According to ML-r2SCAN, tetragonal YAg2Co2 (No. 139) has a phonon-limited resistivity at 300 K of 13.6 μΩ cm.
At the ML-r2SCAN level, Ba2Pd5Si4 (Fmmm) shows a phonon-limited resistivity at 300 K of 61 μΩ cm.
At the ML-PBEsol + SOC level, hexagonal Cs5NiAs2 (No. 186) shows a phonon-limited resistivity at 300 K of 140 μΩ cm.
At the ML-PBEsol + SOC level, CaMg2Al2 (I4/mmm) shows a phonon-limited resistivity at 300 K of 14.5 μΩ cm.
According to ML-r2SCAN, tetragonal Sc2Pd2Ag (No. 139) has a phonon-limited resistivity at 300 K of 13.6 μΩ cm.
At the ML-r2SCAN level, orthorhombic Mn4FeB5 (No. 62) shows a phonon-limited resistivity at 300 K of 45.0 μΩ cm.
According to ML-r2SCAN, cubic ScNb3N4 (No. 221) has a phonon-limited resistivity at 300 K of 26.6 μΩ cm.
At the ML-PBEsol + SOC level, ZrOsH3 (Cmcm) shows a phonon-limited resistivity at 300 K of 30.0 μΩ cm.
At the ML-r2SCAN level, monoclinic Ba2Sr2Ni3Sb3Pt (No. 8) shows a phonon-limited resistivity at 300 K of 56 μΩ cm.
At the ML-r2SCAN level, orthorhombic Sr4Ir7Ge6 (No. 40) shows a phonon-limited resistivity at 300 K of 90 μΩ cm.
According to ML-r2SCAN, Sr2La2Ga3H18Pd3 (Fmmm) has a phonon-limited resistivity at 300 K of 45.4 μΩ cm.
At the ML-r2SCAN level, monoclinic Pr2BiN (No. 12) shows a phonon-limited resistivity at 300 K of 82 μΩ cm.
According to ML-r2SCAN, orthorhombic Ba6CuHgPd4 (No. 71) has a phonon-limited resistivity at 300 K of 49 μΩ cm.
According to ML-r2SCAN, SrPdAs3 (I4mm) has a phonon-limited resistivity at 300 K of 41.5 μΩ cm.
At the ML-PBEsol level, cubic Si2CrIn (No. 225) shows a phonon-limited resistivity at 300 K of 33.4 μΩ cm.
According to ML-r2SCAN, Hf6Nb2C7 (Fm-3m) has a phonon-limited resistivity at 300 K of 28.2 μΩ cm.
At the ML-r2SCAN level, hexagonal Sr15InSi6Ge4 (No. 187) shows a phonon-limited resistivity at 300 K of 155 μΩ cm.
According to ML-PBEsol + SOC, monoclinic Y2InSn (No. 11) has a phonon-limited resistivity at 300 K of 40.7 μΩ cm.
At the ML-r2SCAN level, YScPd (P-62m) shows a phonon-limited resistivity at 300 K of 150 μΩ cm.
At the ML-r2SCAN level, orthorhombic Ti4ZnN2 (No. 63) shows a phonon-limited resistivity at 300 K of 31.8 μΩ cm.
At the ML-r2SCAN level, orthorhombic Ba3CoP6IrRh8 (No. 69) shows a phonon-limited resistivity at 300 K of 52 μΩ cm.
At the ML-PBEsol level, Ca6La3Pr3In4 (Pmm2) shows a phonon-limited resistivity at 300 K of 159 μΩ cm.
According to ML-r2SCAN, hexagonal BaPd2In3 (No. 191) has a phonon-limited resistivity at 300 K of 25.2 μΩ cm.
At the ML-r2SCAN level, Ca3TlInSb2Te7 (P4/nmm) shows a phonon-limited resistivity at 300 K of 59 μΩ cm.